Machine-learning estimates for materials that may not exist

We ran ML-HSE06 on a missing oxygen atom in orthorhombic Ba5V2O4S8 [Cmce] (remark: further charges may be stable) and found that its E(1+/0) - E_VBM is 0.7 eV.

When trigonal ScThAl(0001) surface [P-3m1] is calculated with ML-r2SCAN, the adsorption energy E_ads of H at the r2SCAN level is -0.8 eV.

We ran ML-r2SCAN with HSE06's shift on non-crystalline SiO2-Ta2O5-Al2O3 (19.9 mol% Ta2O5 and 17.1 mol% Al2O3, balance SiO2) (remark: a learned potential made the glass; this method failed a lab check) and found that its estimated optical band gap (Tauc) is 5.1 eV.

We ran ML-r2SCAN on trigonal Sn5Pt6(10-12) surface [P-3m1] and found that its vacuum work function is 4.6 eV.

When Sr in dilute solid solution in hexagonal Ti [P63/mmc] is calculated with ML-r2SCAN, the solution energy relative to the elemental solute is 3.3 eV.

When the ZnCdTe (Zn fraction 0.625)/InGaAs (In fraction 0.8125) interface, (001) orientation, at the in-plane lattice constant of CdTe is calculated with ML-HSE06 with spin–orbit coupling (remark: this method failed a lab check), the VBO (Zn0.625Cd0.375Te − In0.8125Ga0.1875As) is -0.3 eV.

When a neutral missing oxygen atom in hexagonal YAs15O24 [P-62m] (O-rich) is calculated with ML-r2SCAN, the defect formation enthalpy ΔH_f is 2.5 eV.

We ran ML-r2SCAN on monoclinic K3ScCr2O6 [C2/m] and found that its formation enthalpy is -2.5 eV atom⁻¹.

When one hafnium and one zirconium atom with their lattice sites swapped in hexagonal Hf2ZrLa6 [P6/mmm] (charge: 0) is calculated with ML-r2SCAN, the defect formation energy E_form of a closely spaced antisite pair is -0.1 eV.

When tetragonal Fe2Pd9Ag(1 1 0) surface [P4/mmm] is calculated with ML-r2SCAN, the surface energy γ is 1.7 J/m2.

We ran ML-r2SCAN on tetragonal TaInO4(1 0 0) surface [I41/amd] (from the bulk band edges) and found that its ionization potential is 7.9 eV.

We ran ML-r2SCAN on AlGaAs2 (001) contacted by ZrPd3 and found that its areal energy density of the interface is 1.0 J/m2.